# ML estimates for real and hypothetical materials

According to ML-r2SCAN meta-GGA, amorphous Ni44B25Co31 (remark: a learned potential made the glass; the modulus is about 15% above a fully relaxed glass's) has a Young's modulus of 159 GPa.
At the ML-HSE06 hybrid DFT level, Pr on Cd's site in BeCd7O8 (P3m1) (remark: further charges may be stable; 4f levels left out) shows a transition level above valence band (+1/0) of 1.4 eV.
According to ML-r2SCAN meta-GGA, a neutral N-site vacancy (VN) in C2 N1 Sc6 Se3 (No. 12) (N-rich chemical potentials) has a formation energy of 4.3 eV.
According to an ML model of a dielectric-dependent hybrid+SOC, the interface of β-Al<sub>0.25</sub>In<sub>0.25</sub>Ga<sub>1.5</sub>O<sub>3</sub> with β-Al<sub>1.25</sub>In<sub>0.5</sub>Ga<sub>0.25</sub>O<sub>3</sub>, pseudomorphic on β-Ga<sub>2</sub>O<sub>3</sub>(010) (remark: this method failed a lab check) has a hole barrier from the first layer into the second of 0.2 eV.
At the ML-r2SCAN meta-GGA level, glassy Sb<sub>56</sub>Se<sub>13</sub>S<sub>31</sub> (remark: a learned potential made the glass) shows a static dielectric constant of 30.
According to ML-r²SCAN with HSE06 band edges, a Mg-for-Er substitution (MgEr) in Ag2 Er1 Se4 Tb1 (No. 35) (in the growth regime where the defect forms most readily) (remark: further charges may be stable) has a formation energy with Fermi level in mid gap of -0.2 eV.
At the ML-r2SCAN meta-GGA level, the (041) surface of Ga6AsP5 (C222) shows a surface energy of 0.9 J/m2.
At the ML-HSE06+SOC level, the interface of Al<sub>0.4375</sub>Ga<sub>0.5625</sub>As<sub>0.4375</sub>P<sub>0.5625</sub> with GaAs, pseudomorphic on GaAs<sub>0.8125</sub>Sb<sub>0.1875</sub>(110) (remark: this method failed a lab check) shows a hole barrier from the first layer into the second of -0.4 eV.
According to ML-r2SCAN meta-GGA, the (001) facet of Cr2 N9 Ni1 Th6 (No. 86) has a surface energy of 1.5 J/m2.
At the ML-r²SCAN+rVV10 level, the Pd<sub>5</sub>AlBr<sub>2</sub> bilayer (remark: this method failed a lab check) shows a work of separation of 0.38 J/m².
At the ML-r2SCAN meta-GGA level, Al1 Sn2 Zr5 (No. 140) shows a mean linear thermal expansion at 300 K of 8 ppm/K.
At the ML-r2SCAN meta-GGA level, B3 Co1 Ni4 (No. 63) shows a formation energy of -0.2 eV/atom.
According to ML-r²SCAN+rVV10, glassy Si<sub>24</sub>C<sub>48</sub>O<sub>4</sub>H<sub>24</sub> (mass density 2.606 g cm⁻³) (remark: a learned potential made the glass) has a Young's modulus of 226 GPa.
According to ML-HSE06 hybrid DFT, Be5 Sb2 Te4 (No. 62) has a predicted band gap of 1.4 eV.
According to ML-r²SCAN+rVV10, a dilute solid solution of iridium in As (No. 166) has a heat of solution from its element of 0.5 eV.
According to ML-HSE06 hybrid DFT, As3 Ba12 Fe1 S20 (No. 2) has a predicted band gap of 1.9 eV.
According to ML-r2SCAN meta-GGA, Ba1 Pb1 S6 Zr2 (No. 11) has an electronic permittivity of 9.
At the ML-r2SCAN meta-GGA level, Ce1 Na3 S6 Y2 (No. 12) shows a predicted band gap of 0.8 eV.
At the ML-HSE06+SOC level, Al0.125Ga0.875As/Si on Ge(110) (remark: this method failed a lab check) shows an electron barrier from the first layer into the second of -0.5 eV.
At the ML-r²SCAN+rVV10 level, amorphous Lu43Ir30Al27 oxide (remark: a learned potential made the glass) shows a density of 7.9 g/cm³.
According to ML-r²SCAN with HSE06's shift, glassy 73.9B<sub>2</sub>O<sub>3</sub>·26.1WO<sub>3</sub> (remark: a learned potential made the glass; this method failed a lab check) has a predicted Tauc gap of 4.8 eV.
According to ML-r2SCAN meta-GGA, SrCa(PO4)F (P21/c) has a shear modulus of 40 GPa.
According to ML-r2SCAN meta-GGA, paired Rh-on-Se and Se-on-Rh antisites in Ni2 Rh1 Se2 (No. 2) (charge: 0) has an energy to exchange two nearby atoms of 2.7 eV.
According to ML-r²SCAN+rVV10 with HSE06 band edges, orthorhombic AlInN<sub>2</sub>(010) [wurtzite (10-10)] contacted by orthorhombic ScSi(111) (remark: this method failed a lab check) has an electron barrier of 0.4 eV.
According to ML-r²SCAN+rVV10 with HSE06 band edges, Al3Sc(111) on La2SiO5(−101) (X1 oxyorthosilicate structure) has an electron barrier of 2.1 eV.
At the ML model of a learned potential level, glassy Si<sub>8</sub>As<sub>4</sub>Te<sub>72</sub>Se<sub>16</sub> shows a density of 5.2 g/cm³.
According to ML-r²SCAN+rVV10, As1 Mg1 Ni1 (No. 216) has a bulk modulus of 105 GPa.
At the ML-DFT (PBEsol) level, a neutral Si vacancy in TiSi (Fm-3m) (Si-rich) shows a formation energy of 1.7 eV.
According to ML-HSE06 hybrid DFT, C on O's site in BaSi4O9 (P-6c2) (remark: further charges may be stable) has a transition level above valence band (0/-1) of 3.0 eV.
According to ML-r²SCAN with HSE06's shift, glassy 86.9La<sub>2</sub>O<sub>3</sub>·13.1SiO<sub>2</sub> (remark: a learned potential made the glass; this method failed a lab check) has a predicted Tauc gap of 5.0 eV.
At the ML-r²SCAN+U level, Cu7 Mg7 Ni2 O16 (No. 148) shows a bulk modulus of 168 GPa.
According to ML-r²SCAN with HSE06's shift, glassy 73Al<sub>2</sub>O<sub>3</sub>·27Sc<sub>2</sub>O<sub>3</sub> (remark: a learned potential made the glass; this method failed a lab check) has a predicted Tauc gap of 5.9 eV.